Surrogate-model predictions

crystal & system & method & result \\
\hline
ZrO2 & diffusing Sb interstitials in charge state +1, tetragonal & estimated r2SCAN & migration barrier 1.27 eV \\
SiC & substitutional Ta on the C sublattice diffusing with a C vacancy with charge +4, 3C & ML-HSE06 & rate-limiting migration barrier 5.87 eV \\